Learned estimates of DFT results for materials that may not exist (not calculations)

Crystal & Theory & Remark & Formation energy [eV/atom] \\
\hline
melt-quenched amorphous GaGeSiSe (atomic ratio Ga:Ge:Si:Se = 7:57:20:16) & ML-r²SCAN+D3 & a learned potential made the glass & -0.2 \\
melt-quenched amorphous GeAsSbS (atomic ratio Ge:As:Sb:S = 9:20:4:67) & ML-r²SCAN+D3 & a learned potential made the glass & -0.1 \\
melt-quenched amorphous Ge–O–N (37.5 at.% Ge, 37.5 at.% O and 25 at.% N) & ML-r²SCAN & a learned potential made the glass & -1.4 \\
melt-quenched amorphous Ta–Si–Y–Ti–O (14.1 at.% Ta, 9.6 at.% Si, 6.1 at.% Y, 2.2 at.% Ti and 68 at.% O) & ML-r²SCAN & a learned potential made the glass & -3.1 \\
melt-quenched amorphous AsTe (atomic ratio As:Te = 57:43) & ML-r²SCAN+D3 & a learned potential made the glass & 0.1 \\
melt-quenched amorphous Si–Mg–O–N (25.9 at.% Si, 13.3 at.% Mg, 52.3 at.% O and 8.5 at.% N) & ML-r²SCAN & a learned potential made the glass & -2.6 \\
melt-quenched amorphous GePSe (atomic ratio Ge:P:Se = 32:28:40) & ML-r²SCAN+D3 & a learned potential made the glass & -0.1 \\
melt-quenched amorphous GeSiS (atomic ratio Ge:Si:S = 13:19:68) & ML-r²SCAN+D3 & a learned potential made the glass & -0.5 \\